{"formula": "LaPdGa4", "sg": "Cmcm", "xc": "ML-r²SCAN", "maximum ρλ over the transport axes [×10⁻¹⁶ Ω m²]": 27}